Machine-learning estimates, not calculations

crystal	method	remark	work of separation [J/m²]
Be(0001)–anatase-type TiO$_{2}$(001) interface	ML-predicted r2SCAN+rVV10	this method failed a lab check: a work of adhesion's change between two substrates	1.3
Al3Sc(111) on NaF(110) (rock salt structure)	ML-predicted r2SCAN+rVV10	this method failed a lab check: a work of adhesion's change between two substrates	0.7
YCu$_{5}$(11$\bar{2}$1) on CuCrO$_{2}$(11$\bar{2}$0)	ML-predicted r2SCAN+rVV10	this method failed a lab check: work of separation	2.2
TbAs(100) on BaWO$_{4}$(001)	ML-predicted r2SCAN+rVV10	this method failed a lab check: work of separation	0.9
P4/nmm SnO(001) on Cmc21 Ge2ON2(110)	ML-predicted r2SCAN+rVV10	-	1
LaPb$_{3}$(111) on InBi(001)	ML-predicted r2SCAN+rVV10	-	0.7
SrTl(111) on CdP$_{2}$(110)	ML-predicted r2SCAN+rVV10	this method failed a lab check: work of separation	1.3
Ti$_{2}$InN(0001) on Cr$_{5}$B$_{3}$(112)	ML-predicted r2SCAN+rVV10	-	5.4
PdCoO$_{2}$(0001) on BaAl$_{2}$O$_{4}$(0001)	ML-predicted r2SCAN+rVV10	this method failed a lab check: work of separation	2.1
Pm-3m Ni3Ge(111) on Pm-3m YAg(111)	ML-predicted r2SCAN+rVV10	-	3
Pm-3m TiRe(111) on P21/c MoO2(010)	ML-predicted r2SCAN+rVV10	-	2.9
Ir$_{2}$Si(001) on Zr$_{2}$Ni(211)	ML-predicted r2SCAN+rVV10	-	5